Surrogate-model predictions

ML-estimated r2SCAN+rVV10 predicts that C2/m Ta2Te3(20-1) on P63/mmc ZrNi3(0001) has an ideal work of separation (W_sep) of 1.44 J/m2.

ML-estimated r2SCAN+rVV10 gives I4/mmm NbPd3(001) on I41/amd Mg2NF(001) (remark: this method failed a lab check: work of separation) an ideal work of separation (W_sep) of 2.05 J/m2.

ML-estimated r2SCAN+rVV10 gives tetragonal TiSb₂(112) deposited on cubic LaRu₂(111) an ideal work of separation (W_sep) of 2.82 J/m2.

ML-estimated r2SCAN+rVV10 predicts that fcc Rh(100) deposited on cubic ErSb(100) has an ideal work of separation (W_sep) of 3.2 J/m2.

ML-estimated r2SCAN+rVV10 gives tetragonal VNi₃(101) deposited on cubic SiGe(110) (remark: this method failed a lab check: work of separation) an ideal work of separation (W_sep) of 4.5 J/m2.

ML-estimated r2SCAN+rVV10 predicts that Pm-3m NbO(100) on P-1 Nb2Se9(001) (remark: this method failed a lab check: work of separation) has an ideal work of separation (W_sep) of 2.67 J/m2.

ML-estimated r2SCAN+rVV10 predicts that tetragonal MnIr(110) deposited on cubic GaAs(110) (remark: this method failed a lab check: work of separation) has an ideal work of separation (W_sep) of 2.61 J/m2.

ML-estimated r2SCAN+rVV10 predicts that hexagonal AuSn(0001) deposited on trigonal Sc₂C(011̄1) has an ideal work of separation (W_sep) of 2.39 J/m2.